# Surrogate-model predictions for known or invented materials (not simulated directly)

When Zr15Ta5Ni4Ru24 (P2/c, no. 13) is calculated with ML-r2SCAN, the imaginary part of the dielectric constant due to interband transitions at 0.5 eV is 49.

When Pd5AuAl6 (Cmmm, no. 65) is calculated with ML-r2SCAN, the imaginary part of the dielectric constant due to interband transitions at 0.5 eV is 20.9.

We ran ML-r2SCAN on LaYMo2C3 (Cm, no. 8) and found that its imaginary part of the dielectric constant due to interband transitions at 0.5 eV is 46.

When YSb (Cmcm, no. 63) is calculated with ML-r2SCAN, the imaginary part of the dielectric constant due to interband transitions at 0.5 eV is 6.9.

When LiFe3Ge3 (R-3) is calculated with ML-r2SCAN, the imaginary part of the dielectric constant due to interband transitions at 0.5 eV is 49.

We ran ML-r2SCAN on NiRh5Te8 (F-43m, no. 216) and found that its imaginary part of the dielectric constant due to interband transitions at 0.5 eV is 54.

We ran ML-r2SCAN on Au6In2C (P4/mmm, no. 123) and found that its imaginary part of the dielectric constant due to interband transitions at 0.5 eV is 78.

We ran ML-r2SCAN on Zr2GaC (R3m, no. 160) and found that its imaginary part of the dielectric constant due to interband transitions at 0.5 eV is 23.4.